In place of calculations or measurements, all entries below give a machine-learned model's estimate of what the named method would yield. Some random noise has been added.

Surrogate HSE06 hybrid DFT puts the binding energy (positive if they attract) (between neutral defects) for the Na-Li pair (Na_i–Li_i) in 2H-WSe2 at 0.90 eV.
Next is a H–Co defect pair (H_O–Co_i) in bixbyite indium(III) oxide (Ia-3), where surrogate HSE06 hybrid DFT puts the binding energy (positive if they attract) (between neutral defects) at 1.2 eV.
For reference, the surrogate HSE06 hybrid DFT binding energy (positive if they attract) (between neutral defects) for the hydrogen–bromine complex (HO–BrO) in hexagonal La₂O₃ (P-3m1) is about 2.7 eV.
Modelling Ag at an interstitial site paired with Cu at an interstitial site in theta-Al2O3 with surrogate HSE06 hybrid DFT, one finds that the association energy for neutral defects (> 0 is attractive) is about 0.1 eV.
In the case of the Si_F–Auᵢ center in cubic calcium fluoride, the pairing energy (neutral defects, positive = bound) from surrogate HSE06 hybrid DFT is about 2.3 eV.
Surrogate HSE06 hybrid DFT Eb (positive means attraction) for neutral pair from neutral constituents for a Ta–As defect pair (Ta_Zn–As_Zn) in TeZn: about 0.7 eV.
For a nearest-neighbor Se_S–Br_S pair in 2H-tungsten(IV) sulfide (P6_3/mmc), the association energy for neutral pair from neutral constituents (positive = bound) at the surrogate HSE06 hybrid DFT level of theory is 0.6 eV.
Estimated pairing energy (> 0 is attractive) for neutral defects for the Se-Zn pair (Se_O–Zn_Si) in quartz (silica) (P3221) (surrogate HSE06 hybrid DFT): 3.1 eV.
The surrogate HSE06 hybrid DFT number for the pairing energy (positive = bound) for neutral defects of interstitial niobium paired with a vacancy on the arsenic sublattice in zinc-blende AlAs is about 2.55 eV.
Surrogate HSE06 hybrid DFT binding energy (positive if they attract) (between neutral defects) for scandium incorporated on the hafnium sublattice adjacent to an iron interstitial in zircon-type hafnium orthosilicate: about 6.2 eV.
According to surrogate HSE06 hybrid DFT, the binding energy (drop in energy from two distant neutral defects to one neutral pair) for one chromium atom in place of a host Mo atom adjacent to an added sulfur atom on top of the layer in monolayer MoS2 equals 1.0 eV.
For the complex formed by cobalt in an interstitial position and a bismuth atom occupying an oxygen lattice site (Co_{i}–Bi_{O}) in hafnium zirconium oxide HfZrO4 (Pc, atomically ordered alloy), the association energy (neutral defects, isolated defects minus complex) expected from surrogate HSE06 hybrid DFT is 1.9 eV.
Surrogate HSE06 hybrid DFT puts the pairing energy for neutral defects (energy cost of separating the pair) for the iron–hydrogen complex (Fe$_\text{Al}$–H$_\text{As}$) in AlAs at 0.5 eV.
Property: binding energy (positive if they attract) (between neutral defects); system: Mo_{i}–Cl_{i} in α-SnO; surrogate HSE06 hybrid DFT value: 0.39 eV.
What does surrogate HSE06 hybrid DFT give for the binding energy of the complex for neutral defects (> 0 is attractive) of the Au-Te pair (Au_Ga–Te_As) in GaAs? 1.68 eV.
Method: surrogate HSE06 hybrid DFT; property: association energy (energy released on pairing, with all species neutral); structure: one cobalt atom in place of a host W atom next to an extra nitrogen atom on the monolayer in monolayer WSe2; value: 1.4 eV.
